# Properties predicted by machine learning for materials that may not exist (not first-principles results)

Q: What does ML-HSE06 give for ZrW2N4 (P-3m1, #164)?
A: The estimated energy band gap is 0.0 eV.

Task: estimate the ML-HSE06 result for La3SiTe2 (C2/c, #15).
Answer: estimated energy band gap 0.0 eV

Task: estimate the ML-HSE06 result for Mg2Ga3Ag3Hg2Te4S6 (Cm, #8).
Answer: estimated energy band gap 1.2 eV

Task: estimate the ML-evGW0 result for ZnTa2S6 (P-31m, #162).
Answer: estimated energy band gap 1.0 eV

Task: estimate the ML-HSE06 result for NaMnO2 (sodium manganese dioxide) (I41/amd, #141).
Answer: estimated energy band gap 3.3 eV

Task: estimate the ML-HSE06 result for Ba3Si2GeBi9 (Fmm2, #42).
Answer: estimated energy band gap 0.0 eV

Task: estimate the ML-HSE06 result for Fe2PtO5 (C2/c, #15).
Answer: estimated energy band gap 2.4 eV

Task: estimate the ML-HSE06 result for Ca2Ga2Te2S3 (P-3m1, #164).
Answer: estimated energy band gap 2.0 eV

Task: estimate the ML-G0W0 with spin-orbit coupling result for MgReN3 (C2/c).
Answer: estimated energy band gap 2.8 eV

Q: What does ML-HSE06 give for MoAs2O6 (Aea2, #41)?
A: The estimated energy band gap is 3.0 eV.

Task: estimate the ML-HSE06 result for VSeS3 (P21/c, #14).
Answer: estimated energy band gap 1.6 eV

Task: estimate the ML-HSE06 result for CrGeVS4 (Cm, #8).
Answer: estimated energy band gap 1.0 eV

Q: What does ML-HSE06 give for RhMgS3 (P21/m, #11)?
A: The estimated energy band gap is 0.0 eV.

Q: What does ML-HSE06 give for C14F32Br6P2Se (P-1, #2)?
A: The estimated energy band gap is 3.9 eV.

Task: estimate the ML-HSE06 result for InGeSb (P31, #144).
Answer: estimated energy band gap 0.0 eV

Task: estimate the ML-G0W0 from HSE06 with spin-orbit coupling result for CaTh4(AsO4)6 (I-4m2, #119).
Answer: estimated energy band gap 7.4 eV

Task: estimate the ML-HSE06 result for PbMnGeO5 (Pbam, #55).
Answer: estimated energy band gap 1.8 eV

Q: What does ML-HSE06 give for Ba7CaMn2Fe6O24 (Amm2, #38)?
A: The estimated energy band gap is 0.0 eV.

Task: estimate the ML-HSE06 result for La5Re2O12 (C2/m).
Answer: estimated energy band gap 1.1 eV

Q: What does ML-DD-r²SCANH with spin-orbit coupling give for Sm4Zn2SiGeO12 (P63mc) (remark: 4f levels left out)?
A: The estimated energy band gap is 5.8 eV.

Q: What does ML-HSE06 give for GeMoPbI4F4 (Pbcm, #57)?
A: The estimated energy band gap is 1.6 eV.

Q: What does ML-HSE06 give for Pd2VSe6 (P-3m1, #164)?
A: The estimated energy band gap is 0.0 eV.

Task: estimate the ML-HSE06 result for Ce2Ag4Br15F6 (Cmmm).
Answer: estimated energy band gap 0.0 eV

Q: What does ML-HSE06 give for Ti8O17F15 (P1, #1)?
A: The estimated energy band gap is 2.2 eV.

Task: estimate the ML-HSE06 result for Ca2Ac2Y3Sc3O14 (P21/c).
Answer: estimated energy band gap 5.6 eV

Q: What does ML-HSE06 give for AgTe2 (Pa-3, #205)?
A: The estimated energy band gap is 0.0 eV.

Q: What does ML-GW (G0W0 from r²SCAN) give for LaGeSe3 (P-31m, #162)?
A: The estimated energy band gap is 2.5 eV.

Q: What does ML-HSE06 give for K2WMo2O10 (P212121)?
A: The estimated energy band gap is 4.5 eV.

Task: estimate the ML-HSE06 result for Li2ReBr6 (P-31m, #162).
Answer: estimated energy band gap 2.6 eV

Task: estimate the ML-HSE06 result for Ca3In2As4 (Pnnm, #58).
Answer: estimated energy band gap 1.0 eV

Task: estimate the ML-HSE06 result for C13H13NO6 (P-1, #2).
Answer: estimated energy band gap 3.3 eV

Q: What does ML-HSE06 give for In3GaGe10N16 (P1, #1)?
A: The estimated energy band gap is 2.0 eV.